# Machine-learning estimates for possibly hypothetical materials (not first-principles results)

With ML-r²SCAN, we obtain for the hexagonal RaSc(BO3)F2 (0001) surface (P-62c) an ionization potential of 5.5 eV.